Estimates, from a fitted model

For each compound: ML-estimated volume per atom [Å³]; ML-estimated formation enthalpy [eV/at.]; ML-estimated highest phonon frequency [cm⁻¹]
Er0.62Gd0.38VO4, 13.45 -3.16 900
IH<sub>3</sub>C<sub>3</sub>S<sub>3</sub>N<sub>3</sub>Cl (Pa-3), 16.80 0.10 3400
Rb2AlBi2Se4, 31.8 -0.87 350
Mn<sub>4</sub>Se, 14.85 -0.26 290
Ga<sub>3</sub>Sn, 21.2 -0.04 180
Pr<sub>0.4</sub>Lu<sub>0.6</sub>Pt (Pm-3m), 21.4 -1.13 160
H<sub>2</sub>LiO<sub>9</sub>V<sub>3</sub>, 11.35 -2.11 1800
Cu<sub>1.66</sub>Mn<sub>0.34</sub>O<sub>2</sub>, 11.05 -1.01 600
Rb2Be2C3O9, 13.31 -2.15 1500
Cs<sub>2</sub>ZrBeF<sub>8</sub>, 17.20 -3.66 790
Rb<sub>2</sub>VS<sub>5</sub>O, 25.8 -1.14 860
BiBr<sub>5</sub>Se<sub>4</sub> (P-1), 31.8 -0.37 260
Ni2NbBiO6, 11.66 -1.82 780
Ba2SrCu3O7, 14.16 -1.85 580
Dy2GeS2O2 (P-3m1), 18.32 -2.57 570
Cs0.25K0.75VHF7, 14.34 -2.66 1600